Machine-learning estimates (not first-principles results):

compound & symmetry & case & functional & remark & result \\
\hline
SrHfO$_3$–NaSbO$_3$ heterointerface on a (001) SrTiO$_3$ substrate & - & - & an ML model of a dielectric-dependent hybrid+SOC & this method failed a lab check & electron barrier from the first layer into the second -3.55 eV \\
orthorhombic Cd1 Cs1 Dy1 Se3 & Cmcm & Va$_\text{Se}^{0}$ defect, in the selenium-rich limit & ML-r²SCAN+rVV10 & - & formation energy 2.76 eV \\
In0.4375Ga0.5625As/Al0.125Ga0.875As on Si0.59375Ge0.40625(001) & - & - & ML-HSE06+SOC & this method failed a lab check & hole barrier from the first layer into the second 0.24 eV \\
monoclinic Al1 Nb1 O4 & C2/m & N$_\text{O}$ defect & ML-r²SCAN with HSE06 band edges & further charges may be stable & transition level above valence band (+1/0) 1.20 eV \\